Estimated by a model fitted to DFT

{"compound": "body-centered cubic Li (111)/trigonal HfS₂ (0001) interface", "method": "estimated r²SCAN+rVV10", "remark": "this method failed a lab check: work of separation", "separation work [J m-2]": 1.39}
{"compound": "P63/mmc V2AlC(0001) on Fm-3m TbN(100)", "method": "estimated r²SCAN+rVV10", "remark": "this method failed a lab check: work of separation", "separation work [J m-2]": 3.22}
{"compound": "orthorhombic CoGe₂ (201)/cubic AlP (110) interface", "method": "estimated r²SCAN+rVV10", "remark": "this method failed a lab check: work of separation", "separation work [J m-2]": 1.34}
{"compound": "Ga (010)/Ti₂N (111) (anti-rutile type) interface", "method": "estimated r²SCAN+rVV10", "remark": "this method has passed no lab check, and failed one on pairs that react", "ideal work of separation (W_sep) [J m-2]": 2.35}
{"compound": "Fm-3m Pd(100) on P-3m1 Ta2C(0001)", "method": "estimated r²SCAN+rVV10", "separation work [J m-2]": 5.89}
{"compound": "Pd (111)/Y-terminated YB₂ (0001) (aluminium diboride type) interface", "method": "estimated r²SCAN+rVV10", "remark": "this method has passed no lab check, and failed one on pairs that react", "ideal work of separation (W_sep) [J m-2]": 4.4}
{"compound": "cubic LaSe (100)/hexagonal SrAgP (101̄4) interface", "method": "estimated r²SCAN+rVV10", "remark": "this method failed a lab check: work of separation", "separation work [J m-2]": 0.9}
{"compound": "Fe2P-type Pd₂Si (112̄1)/body-centered cubic Ta (110) interface", "method": "estimated r²SCAN+rVV10", "separation work [J m-2]": 4.1}
{"compound": "face-centered cubic Pd (100)/cubic SrO (100) interface", "method": "estimated r²SCAN+rVV10", "remark": "this method failed a lab check: work of separation", "separation work [J m-2]": 1.13}
{"compound": "NaCl-type InTe (111)/cubic LiZn (111) interface", "method": "estimated r²SCAN+rVV10", "separation work [J m-2]": 1.4}
{"compound": "cubic YZn (110)/rhombohedral PdCoO₂ (011̄2) interface", "method": "estimated r²SCAN+rVV10", "separation work [J m-2]": 3.23}
{"compound": "orthorhombic NiGe (001)/rhombohedral Sb (0001) interface", "method": "estimated r²SCAN+rVV10", "separation work [J m-2]": 0.92}
{"compound": "B2 YbIn (111)/hexagonal TaSi₂ (0001) interface", "method": "estimated r²SCAN+rVV10", "separation work [J m-2]": 2.39}
{"compound": "hexagonal NbN (101̄1)/rhombohedral CdCN₂ (112̄0) interface", "method": "estimated r²SCAN+rVV10", "remark": "this method failed a lab check: work of separation", "separation work [J m-2]": 2.28}
{"compound": "CsCl-type ErMg (110)/tetragonal Hf₂Ge (112) interface", "method": "estimated r²SCAN+rVV10", "separation work [J m-2]": 2.74}
{"compound": "Fd-3m ScNi2(100) on P-62m Pt2Ge(10-10)", "method": "estimated r²SCAN+rVV10", "separation work [J m-2]": 4.6}